- Sr7Zr(BO3)6 (space group R-3), substitutional N on the O site: ML-DD-RSH-CAM (remark: further charges may be stable) trap level Et − Ev (1−/0) 3.80 eV